Machine-learning estimates, not calculations

formula, method, remark, work of separation [J/m²]
CsS(101)/ZnSnAs2(110) junction, ML-r2SCAN+rVV10, -, 0.4
P6/mmm ZrB2(10-11) on P-3m1 Ag2F(10-10), ML-r2SCAN+rVV10, -, 2.5
HfIr3(100)/ThTe(100) junction, ML-r2SCAN+rVV10, -, 6.3
I4/mcm TiSb2(112) on Pnnm FeSe2(001), ML-r2SCAN+rVV10, this method failed a lab check: work of separation, 2
Ta5N6(0001)/AlAsO4(0001) junction, ML-r2SCAN+rVV10, this method failed a lab check: work of separation, 4.2
SmRh(100)/PtAl(111) junction, ML-r2SCAN+rVV10, -, 4
BaAg5(10-10)/MgO(100) junction, ML-r2SCAN+rVV10, this method failed a lab check: work of separation, 0.6
NbPd3(001)/SrUO4(01-12) junction, ML-r2SCAN+rVV10, this method failed a lab check: work of separation, 2.5
Mo2N(101)/Pt2Ge(11-21) junction, ML-r2SCAN+rVV10, -, 4.6
MoP(10-11)/HfB2(10-11) junction, ML-r2SCAN+rVV10, -, 5
P63/mmc Ta4AlC3(0001) on Cmcm BaPd(010), ML-r2SCAN+rVV10, -, 1.5
tungsten carbide-structured TaN(10−10) covered by Ce(001), ML-r2SCAN+rVV10, "this method has passed no lab check, and failed one on pairs that react", 3
B-terminated MgB2(10−14) covered by Rh(111), ML-r2SCAN+rVV10, "this method has passed no lab check, and failed one on pairs that react", 4
Cu(110)/TiSe(10-10) junction, ML-r2SCAN+rVV10, -, 1.5
Ag2SiO3(001)/Sb2Te2Se(0001) junction, ML-r2SCAN+rVV10, -, 0.5
Ta(110)/La2O2Te(102) junction, ML-r2SCAN+rVV10, this method failed a lab check: work of separation, 1.2